Machine-learning estimates, not calculations

[ML-r2SCAN+rVV10] P42/mnm TiO2(101) covered by P63/mmc Dy(10-10) (remark: this method failed a lab check: work of separation): work per unit area to separate the interface into two free surfaces = 3 J m⁻²
[ML-r2SCAN+rVV10] Cmcm NiB(010) on I41md NbP(001): work per unit area to separate the interface into two free surfaces = 3.9 J m⁻²
[ML-r2SCAN+rVV10] R-3m NiCl2(0001) covered by Fm-3m TbTe(100) (remark: this method failed a lab check: work of separation): work per unit area to separate the interface into two free surfaces = 0.5 J m⁻²
[ML-r2SCAN+rVV10] F-43m GaAs(100) on Pnma SrSnO3(101): work per unit area to separate the interface into two free surfaces = 1.5 J m⁻²
[ML-r2SCAN+rVV10] P63/mmc Ru(0001) on P4/mmm CuAu(101): work per unit area to separate the interface into two free surfaces = 3.5 J m⁻²
[ML-r2SCAN+rVV10] Pnma FeB(210) covered by P63/mcm Hf5Ge3(10-10): work per unit area to separate the interface into two free surfaces = 3.8 J m⁻²
[ML-r2SCAN+rVV10] Ce(111) on CoO-ended PtCoO2(01−11) (delafossite structure) (remark: this method has passed no lab check, and failed one on pairs that react): reversible work per unit area to separate the interface into two free surfaces = 4 J m⁻²
[ML-r2SCAN+rVV10] I4/mmm Ca4Sb2O(001) covered by P41212 TeO2(101): work per unit area to separate the interface into two free surfaces = 1.1 J m⁻²
[ML-r2SCAN+rVV10] P63/m Si3N4(10-10) covered by P63/m PrBr3(10-10): work per unit area to separate the interface into two free surfaces = 0.5 J m⁻²
[ML-r2SCAN+rVV10] P63/mmc Mo2GaC(0001) covered by P4/mmm CoPt(101): work per unit area to separate the interface into two free surfaces = 5 J m⁻²
[ML-r2SCAN+rVV10] P-3m1 Nd2O2Se(0001) on P21/m V2O5(001): work per unit area to separate the interface into two free surfaces = 1 J m⁻²
[ML-r2SCAN+rVV10] P-6m2 MoP(0001) covered by Pm-3m ThTe(110): work per unit area to separate the interface into two free surfaces = 3.1 J m⁻²
[ML-r2SCAN+rVV10] Pm-3m TbZn(111) covered by R-3m Bi4Se3(0001): work per unit area to separate the interface into two free surfaces = 2.8 J m⁻²
[ML-r2SCAN+rVV10] V(110) deposited on B-terminated Ta2B(001) (remark: this method has passed no lab check, and failed one on pairs that react): reversible work per unit area to separate the interface into two free surfaces = 5.5 J m⁻²
[ML-r2SCAN+rVV10] Fm-3m LiBr(100) covered by Pbca PdSe2(001): work per unit area to separate the interface into two free surfaces = 0.2 J m⁻²
[ML-r2SCAN+rVV10] Fm-3m Rh(111) on P-421m BaSe3(100) (remark: this method failed a lab check: work of separation): work per unit area to separate the interface into two free surfaces = 2.6 J m⁻²
[ML-r2SCAN+rVV10] P-4m2 HgCdTe2(100) [zincblende (110)] on Pnma SrHfO3(001): work per unit area to separate the interface into two free surfaces = 0.7 J m⁻²
[ML-r2SCAN+rVV10] P-3m1 TiTe2(0001) covered by R-3c LaCuO3(01-12): work per unit area to separate the interface into two free surfaces = 0.6 J m⁻²
[ML-r2SCAN+rVV10] P4/mmm TiAl(101) covered by Fm-3m Pd(100): work per unit area to separate the interface into two free surfaces = 4.8 J m⁻²
[ML-r2SCAN+rVV10] P63/mmc Ta2AlC(0001) covered by P21/c Pt5Se4(001): work per unit area to separate the interface into two free surfaces = 3.1 J m⁻²
[ML-r2SCAN+rVV10] Cd(0001) deposited on Sc2Si2O7(110) (remark: this method failed a lab check: a work of adhesion's change between two substrates): reversible work per unit area to separate the interface into two free surfaces = 0.5 J m⁻²
[ML-r2SCAN+rVV10] P63/mmc V2GaC(10-10) covered by Pm-3m MgPd(100): work per unit area to separate the interface into two free surfaces = 2.1 J m⁻²
[ML-r2SCAN+rVV10] Al(001) deposited on BaWO4(101) (remark: this method failed a lab check: a work of adhesion's change between two substrates): reversible work per unit area to separate the interface into two free surfaces = 0.6 J m⁻²
[ML-r2SCAN+rVV10] I4/mmm Pt2Si(112) covered by Pm-3m HoRh(111): work per unit area to separate the interface into two free surfaces = 3.4 J m⁻²
[ML-r2SCAN+rVV10] P63/mmc LiNbO2(0001) covered by Fm-3m Au(111) (remark: this method failed a lab check: work of separation): work per unit area to separate the interface into two free surfaces = 1.1 J m⁻²
[ML-r2SCAN+rVV10] F-43m CdTe(110) covered by P63/mmc MnSb(10-10) (remark: this method failed a lab check: work of separation): work per unit area to separate the interface into two free surfaces = 0.5 J m⁻²
[ML-r2SCAN+rVV10] Fm-3m Ba2MgWO6(100) covered by F-43m SiGe(110): work per unit area to separate the interface into two free surfaces = 1.1 J m⁻²
[ML-r2SCAN+rVV10] Pb(001) on Al2SiO5(001) (andalusite structure) (remark: this method failed a lab check: a work of adhesion's change between two substrates): reversible work per unit area to separate the interface into two free surfaces = 0.4 J m⁻²
[ML-r2SCAN+rVV10] P4/nmm TaMoN(001) on P63/mmc BaAgP(10-10) (remark: this method failed a lab check: work of separation): work per unit area to separate the interface into two free surfaces = 0.8 J m⁻²
[ML-r2SCAN+rVV10] P4mm PbTiO3(210) covered by P-6m2 ZrTe(10-10) (remark: this method failed a lab check: work of separation): work per unit area to separate the interface into two free surfaces = 0.6 J m⁻²
[ML-r2SCAN+rVV10] Pm-3n V3Sn(110) covered by P63/mmc Cd(10-10): work per unit area to separate the interface into two free surfaces = 2.9 J m⁻²
[ML-r2SCAN+rVV10] Pnma Sb2S3(100) covered by Pm-3m ScPd3(110) (remark: this method failed a lab check: work of separation): work per unit area to separate the interface into two free surfaces = 1.6 J m⁻²